Machine-learning estimates for known or invented materials (not simulated directly).

Calculations on bilayer FeBr2 with ML-r2SCAN+rVV10 (remark: this method failed a lab check) yield a work of separation of 0.214 J/m².
Calculations on MnSnSb2O8 (space group Cmmm) with ML-r2SCAN+U+rVV10 yield an energy of formation of -1.82 eV per atom.
With ML-r²SCAN, we obtain for the (100) surface of Zr2PdAu (space group P4/mmm) a work function of 4.14 eV.
With ML-r²SCAN, we obtain for the (010) face of NdNiIn2 (space group Cmcm) a work function of 2.98 eV.
Calculations on Pr2Ti2O5Se2 (space group I4/mmm) with ML-r²SCAN yield a mean electron mass of 0.90 electron masses.
With ML-HSE06, we obtain for interstitial lithium (Li(i)) in LiZnAsSe4 (space group P21/c) (remark: further charges may be stable) a transition level above valence band (+1/0) of 1.79 eV.
With ML-HSE06, we obtain for FBSe (space group R-3m) an estimated band gap of 3.48 eV.
With ML-r2SCAN+rVV10, we obtain for Cd8Zn3GeTe12 (space group P1) an energy of formation of -0.44 eV per atom.